About these data: all values are estimated by a machine-learned model of the named method and are neither calculated nor measured. Some random noise has been added.

When the Mo(110)/N-ended Ta$_{2}$N(11$\bar{2}$1) boundary decorated with Cl at a coverage of 0.44 ML (remark: not checked against measurements) is treated with ML-estimated r2SCAN, the work of separation is 0.17 J/m2.
The ML-estimated r2SCAN prediction for the segregation energy (dopant energy at the best interface site minus that inside the semiconductor) of the Mn_i defect at the interface that Si(001) forms with a-Zr$_{0.9}$Al$_{0.1}$O$_{1.95}$ (remark: an idealized interface; a learned potential made the glass) is -0.2 eV.
The ML-estimated HSE06 number for the binding energy Eb (positive = bound) for neutral pair from neutral constituents of a pair made of tellurium at the oxygen position and a boron interstitial (Te_O–B_i) in monoclinic zirconium oxide is about 0.13 eV.
Note that the ML-estimated HSE06 binding energy (positive if they attract) (between neutral defects) for the (Nb(i)–W(i)) defect complex in α-SnO is about 0.5 eV.
Evaluating the separation energy per unit area (after relaxation, impurity kept on the side that minimizes the energy) for Ni(001) on corundum-type Al$_{2}$O$_{3}$(11$\bar{2}$0) with a sheet density of 1.1e15 P atoms per cm² trapped beneath the film (remark: not checked against measurements) with ML-estimated r2SCAN gives 0.34 J/m2.
Within the ML-estimated r²SCAN+rVV10 approximation, the film-substrate work of separation (including relaxation, with the impurity remaining on the surface where it is more stable) for the Ag(111)/C49-type TiSi$_{2}$(111) boundary decorated with 5.8 atoms/nm² of H (remark: this method has passed no lab check, and failed one on pairs that react) takes the value 1.4 J/m2.
Next is Y(Ti)–Ruᵢ in rutile TiO₂, where ML-estimated HSE06 puts the binding energy (positive if they attract) (between neutral defects) at about 3.3 eV.
The ML-estimated HSE06 data give the pair binding energy for neutral pair from neutral constituents (positive if bound) for an interstitial vanadium atom complexed with an interstitial Ru atom in ceria (CeO2) (Fm-3m, No. 225) as about 0.6 eV.
The short answer is that the ML-estimated HSE06 interstitial detachment energy (cost of moving the added interstitial far from the cluster, all species neutral) for the defect in diamond-cubic Ge (Fd-3m) made by adding the Pd_i defect to the dopant-decorated vacancy CV is 3.08 eV.
What does ML-estimated HSE06 give for the binding energy (positive if they attract) (between neutral defects) of the manganese–chromium complex (Mn_Ge–Crᵢ) in diamond-cubic Ge (Fd3̄m)? 2.5 eV.
According to ML-estimated HSE06, the Eb (energy released on pairing) for neutral pair from neutral constituents for the fluorine–scandium complex (FSi–ScSi) in diamond cubic Si equals about 4.0 eV.
Estimated association energy (energy released on pairing) for neutral pair from neutral constituents for chromium replacing magnesium complexed with cadmium replacing magnesium in rock-salt MgO (ML-estimated HSE06): about 1.0 eV.
[ML-estimated HSE06] The association energy (neutral defects, positive if bound) for a defect pair of Pt at an interstitial site and As at the Ge position (Pt_{i}–As_{Ge}) in zinc-blende Si0.5Ge0.5 (F-43m, cubic, alloy in an ordered configuration) is about 0.1 eV.
Checked the ML-estimated HSE06 binding energy (positive if they attract) (between neutral defects) for S on Ge's site next to interstitial Co in zinc-blende SiGe (F-43m, an ordered alloy) and got about 1.3 eV.
With exchange and correlation described by ML-estimated HSE06, the interstitial-to-cluster binding energy for an interstitial Cr atom attached to the vacancy-dopant cluster Zn2V in elemental silicon (remark: all defects neutral) is 1.97 eV.
With ML-estimated HSE06, the binding energy (positive if they attract) (between neutral defects) for a defect pair of an interstitial S atom and substitutional Li in α-germanium is 2.0 eV.
Checked the ML-estimated HSE06 binding energy (positive if they attract) (between neutral defects) for a N interstitial adjacent to a Ta dopant on a Ga site (N_i–Ta_Ga) in wurtzite GaN (P6_3mc) and got about 3.13 eV.
